Output of a DFT surrogate

Compound, Symmetry, Case, Method, Remark, Result
Ga4B6Se3S2N10, P1, -, ML-DFT-r2SCAN, without LO-TO splitting, highest-frequency Γ mode without LO–TO splitting 1473 cm^-1
"LaInO3–YLuO3 heterointerface, strained to BiYO3 (001)", -, -, an ML model of a dielectric-dependent hybrid + spin-orbit coupling, this method failed a lab check, conduction band lineup (YLuO3 measured from LaInO3) 1.77 eV
Ta3Sn on Ga2AsSb(001), -, -, ML-DFT-r2SCAN, -, specific interface energy γi 0.72 J/m2
indium(III) antimonide, F-43m, "Cu at the In position, in the growth that favours it most", ML-r²SCAN+rVV10 with HSE06 band edges, further charges may be stable, defect formation energy at mid-gap 1.19 eV
"β-In0.25Ga1.75O3–β-In0.5Ga1.5O3 heterointerface, strained to β-Al0.5Ga1.5O3 (001)", -, -, an ML model of a dielectric-dependent hybrid + spin-orbit coupling, this method failed a lab check, conduction band lineup (β-In0.5Ga1.5O3 measured from β-In0.25Ga1.75O3) -0.20 eV
ScNb4Se8, P63/mmc, -, ML-DFT-r2SCAN, -, plasma frequency ωp 1.54 eV
LaCoGa2, Cmcm, "migration of the Co interstitial, path: the easiest", ML-r²SCAN on a learned potential's paths, -, migration barrier 0.61 eV
Ni3Au5, Cmmm, "neutral Au vacancy, Au-rich", ML-DFT-r2SCAN, -, formation energy 0.71 eV